Machine-learning estimates, not calculations

ZnTe(111)B [F-43m]/BiF$_3$(100) [Pnma] | estimated r2SCAN+rVV10 | work of interfacial separation 0.78 J m-2
Pd$_7$Se$_4$(010) [P2$_1$2$_1$2]/InP(110) [F-43m] | estimated r2SCAN+rVV10 (remark: this method failed a lab check: work of separation) | work of interfacial separation 1.49 J m-2